Estimated by a model fitted to DFT

compound; case; functional; remark; +2/+1 ionization level above the VBM [eV]
low quartz (SiO2); Zr on Si's site next to interstitial Fe; estimated HSE06; shallow levels aren't counted; 1.55